Surrogate-model predictions for known or invented materials (not calculations).

1. amorphous Hf90Ba7Ta3 oxide: ML-r2SCAN (remark: a learned potential made the glass) static dielectric constant 18.3
2. amorphous Ti93O7 at 2.232 g/cm³: ML-r2SCAN (remark: a learned potential made the glass) static dielectric constant 15.9
3. a-Ge0.55Si0.4Ga0.05O1.975: ML-r2SCAN (remark: a learned potential made the glass) static dielectric constant 4.93
4. amorphous Al51Si25Mo24 oxide: ML-r2SCAN (remark: a learned potential made the glass) static dielectric constant 7.49
5. a-Hf0.88Al0.12OxNy (N/(N+O) = 0.27): ML-r2SCAN (remark: a learned potential made the glass) static dielectric constant 21.2
6. a-Zr0.8Ga0.14Nb0.06O1.96: ML-r2SCAN (remark: a learned potential made the glass) static dielectric constant 22.4
7. Al54Co6Zr40 amorphous alloy (ρ = 2.439 g/cm³): ML-r2SCAN (remark: a learned potential made the glass) static dielectric constant 16.8
8. amorphous Y91Ti9 oxide: ML-r2SCAN (remark: a learned potential made the glass) static dielectric constant 19.0